Machine-learning estimates, not calculations

Task: estimate the ML-estimated HSE06 result for the Ta_Ga-Zn_Ga pair in ZB GaAs.
Answer: pair binding energy at total charge +1 0.57 eV

Q: What does estimated HSE06 give for Si at a N site beside In replacing a Si atom in β-Si3N4?
A: The pair binding energy (In_Si(+1) + Si_N(+2) + h⁺ → In_Si–Si_N(+4)) is 5.34 eV.

Q: What does ML-HSE06 give for a nearest-neighbor pair of interstitial Mn and a Cr_i interstitial in silicon?
A: The E_B (neutral) is 0.93 eV.

Q: What does ML-HSE06 give for the B_Mg-Cl_O pair in B1 MgO?
A: The binding energy in the neutral charge state is 2.24 eV.

Task: estimate the surrogate HSE06 result for a complex of C in place of one Ti atom and Nb substituting for Ti in rutile TiO2 (P42/mnm).
Answer: binding energy of the -2 complex 0.24 eV

Task: estimate the ML-predicted HSE06 result for a single K interstitial paired with P on the O sublattice at nearest-neighbour distance in alpha-Al2O3 (R-3c).
Answer: binding energy of the complex formed via P_O(+2) + K_i(+1) → P_O–K_i(+3) -0.23 eV

Task: estimate the ML-HSE06 result for substitutional Na on the Be site as a nearest neighbour of an extra O atom between lattice sites in wurtzite BeO (P63mc).
Answer: binding energy (positive if they attract) (Na_Be(0) + O_i(0) → Na_Be–O_i(0)) 1.84 eV

Q: What does ML-estimated HSE06 give for the Na_Ga-V_Ga pair in monoclinic Ga2O3?
A: The binding energy (positive if they attract) (between neutral defects) is 2.35 eV.

Task: estimate the ML-estimated HSE06 result for the Ta-on-Zn substitution as a nearest neighbour of Ag occupying one Zn site in wurtzite ZnO.
Answer: binding energy of the complex formed via Ag_Zn(-1) + Ta_Zn(+2) → Ag_Zn–Ta_Zn(+1) 1.11 eV

Task: estimate the surrogate HSE06 result for interstitial F next to interstitial Mn in fluorite CeO2.
Answer: binding energy (positive if they attract) (F_i(-1) + Mn_i(-1) → F_i–Mn_i(-2)) 0.29 eV

Q: What does ML-HSE06 give for the Hf-on-Zr substitution with a single Cd atom replacing Zr as its nearest neighbour in monoclinic ZrO2?
A: The binding energy of the pair in charge state -2 is 0.05 eV.

Q: What does ML-predicted HSE06 give for S on C's site next to interstitial Mn in diamond?
A: The binding energy (positive if they attract) (S_C(0) + Mn_i(0) → S_C–Mn_i(0)) is 3.07 eV.

Task: estimate the estimated HSE06 result for Al on Mo's site next to La on Mo's site in 2H-MoS2.
Answer: binding energy with pair and constituents neutral 1.37 eV

Task: estimate the ML-HSE06 result for a nearest-neighbor pair of an extra, interstitial nitrogen atom and a Ga_N substitution in wurtzite AlN.
Answer: energy gain upon Ga_N(+2) + N_i(+1) → Ga_N–N_i(+3) 2.75 eV

Task: estimate the ML-estimated HSE06 result for C occupying one In site adjacent to Al occupying one In site in bixbyite In2O3.
Answer: reaction energy gain for Al_In(0) + C_In(+1) → Al_In–C_In(+1) 0.4 eV

Q: What does ML-estimated DFT-HSE06 give for a Ge-on-Cd substitution neighboring the vanadium interstitial in cadmium telluride?
A: The pair binding energy for n-type limit, EF = Ec (positive = bound) is 0.63 eV.

Task: estimate the ML-HSE06 result for silicon at a tin site next to a tin vacancy in rutile SnO2.
Answer: binding energy for all-neutral constituents 1.09 eV

Task: estimate the surrogate HSE06 result for Lu in place of one Ga atom paired with a Ni atom at an interstitial site in wurtzite GaN.
Answer: energy released by the reaction Lu_Ga(0) + Ni_i(+1) → Lu_Ga–Ni_i(+1) 0.2 eV

Task: estimate the ML-HSE06 result for a complex of a Lu_Hf substitution and Mo replacing a Hf atom in monoclinic HfO2.
Answer: binding energy with pair and constituents neutral 3.05 eV

Q: What does estimated HSE06 hybrid DFT give for the complex formed by Be substituting for Ga and vanadium at an interstitial site in GaP (gallium phosphide)?
A: The complex binding energy (neutral defects, positive if bound) is 2.43 eV.

Q: What does ML-HSE06 give for the In_W-Zr_W complex in bulk 2H-WSe2?
A: The pair binding energy (In_W(0) + Zr_W(0) → In_W–Zr_W(0)) is 0.3 eV.

Task: estimate the ML-estimated HSE06 result for a Be atom at an interstitial site next to interstitial Ni in sphalerite ZnSe.
Answer: binding energy (positive if they attract) (Be_i(+2) + Ni_i(0) → Be_i–Ni_i(+2)) 0.23 eV

Q: What does ML-HSE06 give for the 1NN complex of Na substituting for Ge with an extra H atom between lattice sites in quartz-type GeO2?
A: The charge-neutral pair binding energy is 5.82 eV.

Task: estimate the estimated HSE06 result for Ga on the O sublattice directly beside the H interstitial in rhombohedral LaAlO3 (R-3c).
Answer: pair binding energy for a Fermi level at the valence band's top -0.54 eV

Q: What does ML-predicted HSE06 give for a vacancy of Si next to interstitial Na in alpha-quartz SiO2 (P3221)?
A: The binding energy (Fermi level at mid-gap) is 3.18 eV.

Task: estimate the ML-HSE06 result for C on P's site next to interstitial In in cubic InP (F-43m).
Answer: binding energy in the neutral charge state 2.22 eV

Task: estimate the estimated HSE06 result for a S_O substitution beside Ge on the Y site in cubic Y2O3.
Answer: stabilization energy of the pair in Ge_Y(+1) + S_O(+4) → Ge_Y–S_O(+5) 0.59 eV

Task: estimate the ML-predicted HSE06 result for Te on Ge's site next to interstitial Li in alpha-Ge.
Answer: charge-conserving binding energy for Te_Ge(+2) + Li_i(+1) + 2 e⁻ → Te_Ge–Li_i(+1) 0.06 eV

Q: What does ML-HSE06 give for substitutional F on the N site with one As atom in place of a host N atom as its nearest neighbour in h-BN (P63/mmc)?
A: The energy released by the reaction As_N(0) + F_N(+2) → As_N–F_N(+2) is 0.66 eV.

Task: estimate the ML-HSE06 result for the In_Hf-In_Zr complex in HfZrO4 (Pc) (an ordered alloy).
Answer: neutral binding energy 0.76 eV

Q: What does surrogate HSE06 give for the nearest-neighbour pair of O substituting for C and N at an interstitial site in 3C-SiC?
A: The binding energy evaluated at mid-gap is 2.13 eV.

Q: What does surrogate HSE06 give for Zr on Sc's site next to interstitial Cl in cubic Sc2O3?
A: The binding energy associated with Zr_Sc(+1) + Cl_i(0) → Zr_Sc–Cl_i(+1) is 0.18 eV.